Q: What does ML-r2SCAN+rVV10 with HSE06 band edges give for TaC(100)/monolayer PtTe2 (remark: this method failed a lab check)?
A: The n-type Schottky barrier is 0.53 eV.

Q: What does ML-r2SCAN+rVV10 with HSE06 band edges give for NiSi2(110)/monolayer h-BN (remark: this method failed a lab check)?
A: The n-type Schottky barrier is 3.38 eV.

Task: estimate the ML-r2SCAN+rVV10 with HSE06 band edges result for Y(0001)/monolayer PbI2 (remark: this method failed a lab check).
Answer: n-type Schottky barrier 1.20 eV

Q: What does ML-r2SCAN+rVV10 with HSE06 band edges give for ZrSiTe/monolayer PdS2 (remark: this method failed a lab check)?
A: The n-type Schottky barrier is 0.93 eV.

Task: estimate the ML-r2SCAN+rVV10 with HSE06 band edges result for RuO2(110)/monolayer MoSe2 (remark: this method failed a lab check).
Answer: n-type Schottky barrier 1.40 eV

Q: What does ML-r2SCAN+rVV10 with HSE06 band edges give for monolayer PdS2 on Nb2CS2 (remark: this method failed a lab check)?
A: The n-type Schottky barrier is 1.51 eV.

Q: What does ML-r2SCAN+rVV10 with HSE06 band edges give for Tl(0001)/monolayer MoSi2N4 (remark: this method failed a lab check)?
A: The n-type Schottky barrier is 0.01 eV.

Q: What does ML-r2SCAN+rVV10 with HSE06 band edges give for Sn(100)/monolayer MoSSe (Se side down) (remark: this method failed a lab check)?
A: The n-type Schottky barrier is 0.84 eV.

Q: What does ML-r2SCAN+rVV10 with HSE06 band edges give for monolayer antimonene on Zr(0001) (remark: this method failed a lab check)?
A: The n-type Schottky barrier is 0.86 eV.

Q: What does ML-r2SCAN+rVV10 with HSE06 band edges give for RhTe2/monolayer PdS2 (remark: this method failed a lab check)?
A: The n-type Schottky barrier is 0.96 eV.

Q: What does ML-r2SCAN+rVV10 with HSE06 band edges give for Fe(100)/monolayer MoSe2 (remark: this method failed a lab check)?
A: The n-type Schottky barrier is 0.53 eV.

Task: estimate the ML-r2SCAN+rVV10 with HSE06 band edges result for Ru(11-20)/monolayer MoSSe (Se side down) (remark: this method failed a lab check).
Answer: n-type Schottky barrier 1.02 eV

Q: What does ML-r2SCAN+rVV10 with HSE06 band edges give for monolayer SnS on Ta(100) (remark: this method failed a lab check)?
A: The n-type Schottky barrier is 0.88 eV.

Task: estimate the ML-r2SCAN+rVV10 with HSE06 band edges result for Au(111)/monolayer MoTe2 (remark: this method failed a lab check).
Answer: n-type Schottky barrier 0.62 eV

Task: estimate the ML-r2SCAN+rVV10 with HSE06 band edges result for monolayer WSSe (Se side down) on TiN(100) (remark: this method failed a lab check).
Answer: n-type Schottky barrier 0.27 eV

Task: estimate the ML-r2SCAN+rVV10 with HSE06 band edges result for Pd(111)/monolayer ZrNCl (remark: this method failed a lab check).
Answer: n-type Schottky barrier 0.27 eV

Q: What does ML-r2SCAN+rVV10 with HSE06 band edges give for Co(10-10)/monolayer α-In2Se3 (tetrahedral In down) (remark: this method failed a lab check)?
A: The n-type Schottky barrier is 0.20 eV.

Q: What does ML-r2SCAN+rVV10 with HSE06 band edges give for monolayer PtSe2 on NiSi2(111) (remark: this method failed a lab check)?
A: The n-type Schottky barrier is 0.81 eV.

Task: estimate the ML-r2SCAN+rVV10 with HSE06 band edges result for Bi(0001)/monolayer α-In2Se3 (octahedral In down) (remark: this method failed a lab check).
Answer: n-type Schottky barrier -0.43 eV

Q: What does ML-r2SCAN+rVV10 with HSE06 band edges give for Ag(100)/monolayer GaTe (remark: this method failed a lab check)?
A: The n-type Schottky barrier is 0.45 eV.

Task: estimate the ML-r2SCAN+rVV10 with HSE06 band edges result for In(001)/monolayer PdSe2 (remark: this method failed a lab check).
Answer: n-type Schottky barrier 0.65 eV

Task: estimate the ML-r2SCAN+rVV10 with HSE06 band edges result for NiAl(110)/monolayer PtS2 (remark: this method failed a lab check).
Answer: n-type Schottky barrier 1.22 eV

Task: estimate the ML-r2SCAN+rVV10 with HSE06 band edges result for Zr(0001)/monolayer phosphorene (remark: this method failed a lab check).
Answer: n-type Schottky barrier 0.80 eV

Task: estimate the ML-r2SCAN+rVV10 with HSE06 band edges result for monolayer GaSe on VTe2 (remark: this method failed a lab check).
Answer: n-type Schottky barrier 1.42 eV